Estimated by a model fitted to DFT

baddeleyite-type HfO₂, Lu–K defect pair (Lu_Hf–K_Hf) by ML-predicted HSE06 (remark: shallow levels aren't counted) => transition level ε(1-/2-) measured from the VBM 1.24 eV